{"formula": "La2Al5In2WN11", "sg": "Ima2", "xc": "ML-HSE06", "high-frequency dielectric constant ε∞": 5.58}
{"formula": "C16H21NOTi", "sg": "P-1", "xc": "ML-r2SCAN and r2SCAN+rVV10", "high-frequency dielectric constant ε∞": 3.03}
{"formula": "orthorhombic CoZnCrO₄", "sg": "Imma", "xc": "ML-r2SCAN+U and HSE06", "high-frequency dielectric constant ε∞": 4.90}
{"formula": "monoclinic Sr₂Sb₂S₂Te₃", "sg": "C2/m", "xc": "ML-r2SCAN and r2SCAN+rVV10", "high-frequency dielectric constant ε∞": 13.5}